Surrogate-model predictions

At the ML-estimated r²SCAN+rVV10 level, a film of KYS₂(0001) (R3̄m) on LaOF(101) (P4/nmm) shows an ideal work of separation (W_sep) of 0.4 J m-2.
At the ML-estimated r²SCAN+rVV10 level, a film of Ta₃Al₂C(110) (P4₁32) on Y₂Ti₂O₇(110) (Fd3̄m) (remark: this method failed a lab check: work of separation) shows an ideal work of separation (W_sep) of 1.9 J m-2.
According to ML-estimated r²SCAN+rVV10, a film of Ni₃Si(100) (Pm3̄m) on ZnO(101̄0) (P6₃mc) (remark: this method failed a lab check: work of separation) has an ideal work of separation (W_sep) of 2.1 J m-2.
According to ML-estimated r²SCAN+rVV10, a film of SrHg(110) (Pm3̄m) on RuAs₂(010) (Pnnm) (remark: this method failed a lab check: work of separation) has an ideal work of separation (W_sep) of 1.7 J m-2.
At the ML-estimated r²SCAN+rVV10 level, a film of Pd₂Si(0001) (P6̄2m) on GaN(0001)A (P6₃mc) (remark: this method failed a lab check: work of separation) shows an ideal work of separation (W_sep) of 2.9 J m-2.
At the ML-estimated r²SCAN+rVV10 level, Ca(001) bonded to Si₂N₂O(110) (remark: this method failed its lab check) shows a separation work of 2.4 J m-2.
According to ML-estimated r²SCAN+rVV10, a film of Re(101̄0) (P6₃/mmc) on PtSb(101̄0) (P6₃/mmc) has an ideal work of separation (W_sep) of 2.7 J m-2.
According to ML-estimated r²SCAN+rVV10, a film of TiTe₂(0001) (P3̄m1) on HfN(100) (Fm3̄m) has an ideal work of separation (W_sep) of 1.5 J m-2.